Crystal & Symmetry & System & Method & Remark & Result \\
\hline
LaYZnSe4 & Imma, orthorhombic & (110) surface plane & ML-r2SCAN+rVV10 & - & E_surf 0.6 J/m2 \\
CdS & F-43m, cubic & S–Cd antisite pair, charge: 0 & ML-r2SCAN+rVV10 & - & swap energy ΔE_swap for two nearby atoms 6.0 eV \\
SrAuZn3 & I4mm, tetragonal & - & ML-vdW-DF3-opt2 & - & ΔH_f -0.4 eV/atom \\
PdAlIrSiTe2 & P21/c, monoclinic & - & ML-r2SCAN+rVV10 & - & B_0 75 GPa \\
ordered Mg0.5Cd0.5Se & P-4m2, tetragonal & Nd on the Mg site (NdMg) & ML-HSE06 hybrid DFT & further charges may be stable; 4f levels left out & (+/0) defect level above the top of the valence band 2.5 eV \\
Si(111) with a ScCo2 overlayer & - & - & ML-r2SCAN with HSE06 band edges & this method failed a lab check & Schottky barrier to the conduction band 0.3 eV \\
Ni8Zn6Te & P4/mmm, tetragonal & (100) surface plane & ML-r2SCAN+rVV10 & - & work function Φ 4.5 eV \\
non-crystalline SiBBaAlON (24.5 at.% Si, 8.6 at.% B, 7.7 at.% Ba, 4.5 at.% Al, 10.9 at.% O and 43.7 at.% N) & - & - & ML-r2SCAN+rVV10 & a learned potential made the glass & E 125 GPa \\